Machine-learning estimates, not calculations

When Zr(0001) on AlPO4(10−12) (berlinite structure) is calculated with ML-predicted r2SCAN+rVV10 (remark: this method failed a lab check: a work of adhesion's change between two substrates), the work of separation W_sep is 1.89 J/m². When the Al₂SiO₅(101)/Pd(001) interface is calculated with ML-predicted r2SCAN+rVV10 (remark: this method failed a lab check: a work of adhesion's change between two substrates), the work of separation W_sep is 1.03 J/m². When Nb₂Se₃(101̄) (P2₁/m) covered by CoGa(111) (Pm3̄m) is calculated with ML-predicted r2SCAN+rVV10, the work of separation W_sep is 1.74 J/m². We ran ML-predicted r2SCAN+rVV10 on ScAl₃(100) (Pm3̄m) covered by Ir(110) (Fm3̄m) and found that its work of separation W_sep is 5.42 J/m². We ran ML-predicted r2SCAN+rVV10 on Ta₂Te₃(201̄) (C2/m) covered by Ta₂C(101̄0) (P3̄m1) and found that its work of separation W_sep is 1.77 J/m². When I4/mcm Ir3Si(110) on Pnma BaCO3(101) is calculated with ML-predicted r2SCAN+rVV10 (remark: this method failed a lab check: work of separation), the work of separation W_sep is 1.33 J/m². We ran ML-predicted r2SCAN+rVV10 on the ZnTiO₃(0001)/Pb(111) interface (remark: this method failed a lab check: a work of adhesion's change between two substrates) and found that its work of separation W_sep is 0.66 J/m². When Ir(110) (Fm3̄m) covered by SrTl(110) (Pm3̄m) is calculated with ML-predicted r2SCAN+rVV10, the work of separation W_sep is 3.09 J/m². We ran ML-predicted r2SCAN+rVV10 on Pm-3m ErMg(100) on I4/mmm WSi2(110) and found that its work of separation W_sep is 3.29 J/m². When SrP(101̄0) (P6̄2m) covered by CaZrO₃(001) (Pnma) is calculated with ML-predicted r2SCAN+rVV10, the work of separation W_sep is 1.22 J/m². When R-3m RbErS2(10-11) on P42/mnm ZnF2(100) is calculated with ML-predicted r2SCAN+rVV10, the work of separation W_sep is 0.84 J/m². We ran ML-predicted r2SCAN+rVV10 on Pm-3m NbIr3(111) on R-3m B6O(0001) (remark: this method failed a lab check: work of separation) and found that its work of separation W_sep is 4.61 J/m².